Surrogate-model predictions for materials that may not exist (not first-principles results):

We ran ML-r²SCAN on Hf1 O4 Sn1 [No. 1] and found that its refractive index is 2.08.
We ran ML-r2SCAN+U and HSE06 on Co2MoSiO6 [P1] and found that its refractive index is 2.20.
We ran ML-r2SCAN and r2SCAN+rVV10 on P1 Sc1 Se4 [No. 164] and found that its refractive index is 2.64.
When As1 Li1 P2 S6 [No. 1] is calculated with ML-HSE06, the refractive index is 2.37.
We ran ML-HSE06 on Ge1 S4 Sr2 [No. 4] and found that its refractive index is 2.13.
When Be1 S4 Ta2 [No. 44] is calculated with ML-r²SCAN, the refractive index is 3.44.
We ran ML-HSE06 on As2 Ca9 S6 Se6 [No. 111] and found that its refractive index is 2.42.
When Al2 La1 O6 Y1 [No. 155] is calculated with ML-HSE06, the refractive index is 1.98.